Rough figures, taken from calculations and perturbed at random

β-Ga2O3, interstitial O beside Si in place of one Ga atom
functional: approximate HSE06
neutral complex dissociation energy: 0.91 eV

zinc-blende GaAs in F-43m, S at a site normally held by As next to substitutional Te on the As site
functional: approximate HSE06
remark: the host may rearrange around S_As–Te_As(0)
E_C − ε(+2/0): -0.7 eV

ZnTe in F-43m, complex of one Cl atom in place of a host Te atom and Cl substituting for Te at nearest-neighbour separation
functional: approximate HSE06
remark: the host may rearrange around Cl_Te–Cl_Te(-2); the host may rearrange around Cl_Te(-1)
fixed-charge binding energy (q = -2): 0.77 eV

SiO2, Al in interstitial configuration [+3], α-quartz
functional: approximate r2SCAN
diffusion barrier (along [0 0 1]): 0.28 eV

monoclinic HfO2 in P21/c, N in place of one O atom
functional: approximate HSE06
remark: N_O(+5) may not be converged
(+5/+4) level measured from the valence band maximum: 0.47 eV

SiGe, ordered as zinc blende (the real alloy is random), Ga substituting for Si paired with substitutional Ga on the Si sublattice
functional: approximate HSE06
association energy for Ga_Si(-1) + Ga_Si(-1) → Ga_Si–Ga_Si(-2): -0.84 eV

bixbyite Y2O3, Al replacing an Y atom next to an O interstitial
functional: approximate HSE06
distance of the +2/0 level below the conduction band: 4.61 eV

bixbyite In2O3, Hf on In's site next to a vacancy of In
functional: approximate HSE06
binding energy of the neutral pair: 1.6 eV

wurtzite GaN, one Sc atom in place of a host Ga atom directly beside Ca occupying one Ga site
functional: approximate HSE06
binding energy at E_F = mid-gap: -0.24 eV

hexagonal GeO2, complex of the H_i defect and N substituting for O at nearest-neighbour separation
functional: approximate HSE06
defect-pair binding energy for N_O(0) + H_i(+1) → N_O–H_i(+1): 0.71 eV

germanium, F interstitial and Si at a site normally held by Ge side by side
functional: approximate HSE06
binding energy in the neutral charge state: 0.49 eV

sapphire (Al2O3), Ge-on-Al substitution in the first coordination shell of a single Ti atom replacing Al
functional: approximate HSE06
energy lowering upon pairing, Ge_Al(+1) + Ti_Al(+1) → Ge_Al–Ti_Al(+2): -0.33 eV

diamond, vacancy left by a missing C atom with interstitial H as its nearest neighbour
functional: approximate HSE06
transition level for -1/-2 relative to the VBM: 4.31 eV

molybdenite (MoS2) in P63/mmc, complex of an empty Mo lattice site and Nb on the Mo sublattice at nearest-neighbour separation
functional: approximate HSE06
binding energy in the neutral charge state: 0.91 eV

ZB InP, O on the P sublattice and a single O atom replacing P side by side
functional: approximate HSE06
transition level below conduction band (+2/0): 0.69 eV

CdTe, Cl(Te) diffusing via V(Te) carrying total charge +3, zinc-blende
functional: approximate r2SCAN
remark: The guest and the vacancy have formal charges of one sign, so they may repel, and be kept together only by the definition; The lowest form's or the saddle's largest moves, in the smaller cell and then in HSE06, add up to over 0.8 Å, so HSE06's value is less sure
kinetic barrier to long-range diffusion (in all three dimensions): 0.98 eV

cubic BN, vacancy-mediated C_N (V_N partner) with charge 0
functional: approximate HSE06
migration barrier (in all three dimensions): 7.61 eV

wurtzite ZnO, Sc_Zn–V_Zn pair in the -1 charge state
functional: approximate HSE06
migration energy (within the (0 0 1) plane): 1.07 eV

La2O3, interstitial P atoms with charge -1, hexagonal
functional: approximate r2SCAN
activation energy for migration (within the (0 0 1) plane): 0.95 eV

monoclinic ZrO2 in P21/c, single Hf atom replacing Zr in the first coordination shell of Ge substituting for Zr
functional: approximate HSE06
binding energy evaluated at the conduction band's bottom: 0.34 eV

tetragonal rutile SnO2, Ga on Sn's site next to Zn on Sn's site
functional: approximate HSE06
defect-pair binding energy for Ga_Sn(-1) + Zn_Sn(-1) → Ga_Sn–Zn_Sn(-2): 0.04 eV

zircon-type HfSiO4, nearest-neighbour configuration of one Si atom in place of a host Hf atom and one N atom in place of a host O atom
functional: approximate HSE06
+1/0 ionization level above the VBM: 2.36 eV

crystalline InGaZnO4, with Ga and Zn ordered in rows, Al on Zn's site next to Sn on Ga's site
functional: approximate HSE06
binding energy when E_F lies at the valence band's top: -0.5 eV

zircon, ZrSiO4, 1NN complex of a vacant Si site with the H interstitial
functional: approximate HSE06
remark: the host may rearrange around v_Si–H_i(0); v_Si(0) can rearrange into a lower defect; the host may rearrange around v_Si(0); v_Si can rearrange into a lower defect
binding energy (positive if they attract) (between neutral defects): 6.46 eV